Compound, Symmetry, Case, Theory, Remark, Result
glassy 32.5P2O5–45MgO–22.5SiO2 (mol%), -, -, ML-DFT-r2SCAN, a learned potential made the glass, static relative permittivity 5.4
"β-Al1.5In0.5O3/β-Al1.25In0.5Ga0.25O3 heterojunction, (−201) orientation, at the in-plane lattice constant of β-In0.25Ga1.75O3", -, -, an ML model of a dielectric-dependent hybrid + spin-orbit coupling, this method failed a lab check, CBM of the second layer relative to the first layer -0.3 eV
glassy 25.6Nb2O5–49.6SrO–24.8In2O3 (mol%), -, -, ML-DFT-r2SCAN, a learned potential made the glass, static relative permittivity 17
Ba6Sb3IBr2, "C2/m, #12", -, ML-r2SCAN+rVV10, -, average electron effective mass 0.4 m_0
"InSb/MgSe0.6875Te0.3125 heterojunction, (001) orientation, at the in-plane lattice constant of In0.8125Ga0.1875Sb", -, -, ML-HSE06 + spin-orbit coupling, this method failed a lab check, CBM of the second layer relative to the first layer 0.8 eV
Na2GaRhTi2O8, "P212121, #19", -, ML-r2SCAN+U, -, rigidity modulus 61 GPa
Nb3S4, C2/m, (001) surface, an ML model of the study of adsorption in HSE06+D4 (starting from r2SCAN's structures), -, HSE06-D4 E_ad of N -0.7 eV
BiOBr monolayer on a TaN(110) electrode, -, -, ML-r2SCAN+rVV10 with HSE06 band edges, this method failed a lab check, n-SBH -0.5 eV